Estimates, from a fitted model

Columns: ML-estimated linear thermal expansion coefficient [10⁻⁶/K]; ML-estimated Debye temperature θ_D [kelvin]; ML-estimated thermal conductivity k [W/(m K)]; ML-estimated tensile modulus [GPa]
Bi₂Te₂.₂₅S₀.₇₅ 15.2 169 0.9 48.1
Eu₀.₉₁Ba₀.₀₉O 15.2 334 1.9 128
Fe₂Ge₀.₉Si₀.₁O₄ 8.4 474 3.5 141
BiFe₂Hf 11.4 262 8 153
LaB₁₃ 5.4 1050 80 457
Tm₀.₁₄Pr₁.₈₆O₃ 10.8 359 2.2 136
Dy4S5Te 9.4 247 1.6 79
Sn₂Eu₂S₇ 11.4 245 1.3 64